# Neural-network predictions for real and hypothetical materials (not simulated directly)

monoclinic CsScTa2Te2Se6O6 (Pm, monoclinic) / ML-DD-r2SCANH / bandgap difference (lowest direct − fundamental, DD-r2SCANH) 0.062 eV
trigonal ScHgPSe (P3m1, trigonal) / ML-DD-r2SCANH with spin-orbit coupling / bandgap difference (lowest direct − fundamental, DD-r2SCANH) 0.518 eV